Values estimated by a neural network for materials that may not exist (not first-principles results).

Crystal & Symmetry & Functional & Remark & Result \\
\hline
ScGaZn6 & I4/mmm & ML-r2SCAN meta-GGA & - & imaginary part of the dielectric constant due to interband transitions at 5 eV 4.7 \\
LaCoYAs2 & P4/nmm & ML-r2SCAN meta-GGA & - & longitudinal speed of sound 4.9 km s⁻¹ \\
(102)-oriented HoIn2O4Br surface & P4/mmm & ML-r2SCAN meta-GGA & 4f levels left out & estimated electronic band gap of the surface 1.8 eV \\
RbTlTeMoO6 & P21/m & ML-r2SCAN meta-GGA & - & vibrational free energy F_vib at T = 50 K 55 meV per atom \\